# Neural-network predictions for real and hypothetical materials

[ML-r²SCAN+rVV10] (0 0 1)-oriented AlCu2FeS4 surface (space group I-42m), from the bulk band edges: ionization energy = 5.19 eV
[ML-HSE06] (10-14)-oriented ordered Mg0.5Zn0.5O surface (space group P-6m2), from the bulk band edges: ionization energy = 6.11 eV
[ML-HSE06] (10-10)-oriented Rb2Se2 surface (space group P-62m), from the bulk band edges: ionization energy = 4.05 eV
[ML-HSE06] (10-11)-oriented LuRbTe2 surface (space group R-3m), from the bulk band edges: ionization energy = 4.23 eV
[ML-r²SCAN+rVV10] V(S2)(P2S6) (space group Cmce), (001) surface, from the bulk band edges: ionization energy = 5.75 eV
[ML-HSE06] (1 1 1)-oriented Ba2InO6V surface (space group Fm-3m), from the bulk band edges: ionization energy = 5.14 eV
[ML-HSE06] ScPaI3Cl3 (space group Pca21), (100) surface, from the bulk band edges: ionization energy = 5.33 eV
[ML-HSE06] (0001)-oriented Br6K3V surface (space group R-3c), from the bulk band edges: ionization energy = 6.64 eV